Surrogate-model predictions

[ML-estimated HSE] diamond cubic silicon in Fd-3m, cubic, fluorine–chromium defect pair (F_i–Cr_i): pairing energy (> 0 is attractive) for Cr_i⁺ + F_i⁻ → (Cr_i–F_i)⁰ = 1.06 eV
[estimated HSE] monoclinic hafnia, iron–titanium defect pair (Fe_i–Ti_Hf): pairing energy (> 0 is attractive) for Ti_Hf⁰ + Fe_i³⁺ → (Ti_Hf–Fe_i)³⁺ = 0.45 eV
[ML-estimated HSE] baddeleyite (zirconium dioxide), beryllium–carbon defect pair (Be_i–C_O): pairing energy (> 0 is attractive) for Fermi level at the host's own trapped hole's level = -1.53 eV
[estimated HSE] 3C-SiC in F-43m, Be on Si's site next to interstitial Fe: pairing energy (> 0 is attractive) for Be_Si⁰ + Fe_i⁺ → (Be_Si–Fe_i)⁺ = 2.99 eV